Provenance: each value below was estimated by a machine-learned model emulating the named method, and none was calculated or measured. Some random noise has been added.

Surrogate HSE06 hybrid DFT puts the binding energy Eb (positive if bound) for neutral defects for C on As's site next to Co on B's site in cubic BAs (F-43m) at 1.5 eV.
For reference, the surrogate HSE06 hybrid DFT pairing energy (neutral defects, > 0 is attractive) for a Cr interstitial defect adjacent to substitutional Cr on the Ga site (Cr_i–Cr_Ga) in monoclinic gallium oxide is 2.4 eV.
We report the surrogate HSE06 hybrid DFT pair binding energy for a pair of adjacent defects in single-layer MoSe₂ comprising Te on the Se sublattice and a single W atom replacing Mo (remark: all defects neutral) as 0.1 eV.
According to surrogate HSE06 hybrid DFT, the binding energy (positive if they attract) (between neutral defects) for the Na–As complex (Na(i)–As(O)) in rutile titanium(IV) oxide equals 1.09 eV.
